Machine-learning estimates for real and hypothetical materials (not simulated directly).

Crystal	Symmetry	Theory	Stiffness matrix element C44 [GPa]
Nb₂WGe₂	P4/mbm	ML-r²SCAN	115
NiAsO4	I41md	ML-r2SCAN+U	106
Sr₃Pt₂V₄	C2/m	ML-r²SCAN	28
Ta₇Fe₄AsSe₂₁O₃	Imm2	ML-r2SCAN+rVV10	11
Sr₂Rh₅B₄	P4/nmm	ML-r²SCAN	73
HgZrSe3	P21/m	ML-r2SCAN+rVV10	12
Rh₂MoIn	P4/mmm	ML-r²SCAN	126
Sr₂CrNbS₆	P3m1	ML-r2SCAN+U	25
La₄IrAsTe₂	P2/m	ML-r2SCAN+rVV10	33
RaMg₃Nb₄O₁₂	Imma	ML-r²SCAN	95
ZnNi₇O₈	Fm3̄m	ML-r²SCAN	99
Au₂In₂SnS₆	C2/m	ML-r²SCAN	9
Li₄MgTiGa₂	P4̄m2	ML-r²SCAN	54
Co₆O	P2/c	ML-r²SCAN	80
Al2Ti4Zn3	C2/m	ML-r²SCAN	82
La9Al2Sb3P3W2O13	P21/m	ML-r2SCAN+rVV10	46
K₁₂Ac₄AsP₇O₃₂	P2₁/m	ML-r²SCAN	27
Ag₂Ba	Fd3̄m	ML-r²SCAN	17
Y₂SiAl	P4/mmm	ML-r²SCAN	67
Sc₂V₆Sb₂O₂₁	I4/mmm	ML-r2SCAN+U	33
SrCaMgSbAs	Cmc2₁	ML-r2SCAN+rVV10 and r2SCAN	25
Zn₃CuNiS₅	Pm	ML-r²SCAN	25
NaYZn₂S₄	P3̄m1	ML-r2SCAN+rVV10 and r2SCAN	21
Ca₂Ni₃RhAs₄	P4̄m2	ML-r²SCAN	46